All results below come from a machine-learned surrogate that estimates what the named method would give; none is a calculation or measurement. Some random noise has been added.

In this work, the relaxed work of separation (impurity left on the energetically preferred surface) for Pd (001) on W-terminated W2B (001) with C at an areal density of 1.6 nm^-2 trapped beneath the film (remark: not checked against measurements) at the ML-r²SCAN level is 4.3 J/m^2.
For the binding energy E$_{b}$ for neutral pair from neutral constituents (positive means attraction) of a Cr–Ge defect pair (Cr$_{i}$–Ge$_{Si}$) in Si-I, ML-HSE yields about -0.3 eV.
Turning to the Ca (001)/β-gallia-structured Ga2O3 (100) boundary decorated with a sheet density of 2.3e14 Al atoms per cm² (remark: not checked against measurements), the ML-r²SCAN relaxed work of adhesion amounts to 1.7 J/m^2.
The ML-r²SCAN prediction for the solute segregation energy (energy with the dopant at its preferred interface site less that with it in the semiconductor) of interstitial Ti at the plane of contact between Hf5Ge3 (Mn5Si3 type) and Si (110) (remark: an idealized interface) is about -2.33 eV.
Density functional theory with ML-HSE puts the overall cluster binding energy (all species neutral, positive when more stable than the fully separated parts) for a cluster of two Ge and two S substituted next to a vacancy in Si-I at 6.7 eV.
With ML-r2SCAN+rVV10, the relaxed separation work (lower of the values for leaving the impurity on the film or on the substrate) for the Pd (001)/MoO2 (-101) boundary decorated with 7.4 atoms of S per square nanometre (remark: this method has passed no lab check, and failed one on pairs that react) is 0.5 J/m^2.
ML-r²SCAN dopant segregation energy (best interface site relative to the semiconductor interior, negative if the interface is preferred) for Ta (bcc) on Si (110) with interstitial Li at the interface (remark: an idealized interface): -0.6 eV.
Note that the ML-r2SCAN+rVV10 relaxed interfacial work of separation for the Pt (001)/IrO2 (110) junction incorporating 10.0 atoms of B per square nanometre (remark: this method has passed no lab check, and failed one on pairs that react) is 3.0 J/m^2.
With ML-r²SCAN, the segregation energy (best interface site versus semiconductor bulk, negative values favour pile-up) for the Fe_i defect sitting between the Ni3Ge film and the Si (110) surface (remark: an idealized interface) is about -2.3 eV.
ML-HSE puts the binding energy (positive if they attract) (between neutral defects) for the Pd_{Si}–Nb_{i} pair in zinc-blende Si0.5Ge0.5 (chemically ordered alloy) at about 2.3 eV.
The value we adopt for the ML-HSE E_bind (neutral defects, positive if bound) of Te on the Sb site adjacent to the W interstitial in zinc-blende GaSb is 0.17 eV.
Going by ML-r2SCAN+rVV10, the work of separation for PdCoO2 (01-12) covered first with Zr at an areal density of 13.5 nm^-2 and then with CuPd (110) (remark: this method has passed no lab check, and failed one on pairs that react) should be 1.9 J/m^2.
Evaluating the interfacial segregation energy for Bi occupying one Ge site at the plane of contact between NiGe and Ge (111) (remark: an idealized interface) with ML-r²SCAN gives -1.0 eV.
ML-r²SCAN | an interface holding Cl at an areal density of 10.7 nm^-2 between Ag (111) and MgAl2O4 (001) (remark: not checked against measurements) | interfacial work of separation (both surfaces relaxed, impurity retained by the one that binds it more strongly) | 0.21 J/m^2
The energy of segregation (dopant at the optimal interface site minus dopant in the semiconductor) obtained with ML-r²SCAN for the Te_Si substitutional defect at the SiGe (100) face beneath a layer of Nb (remark: an idealized interface) is -2.0 eV.
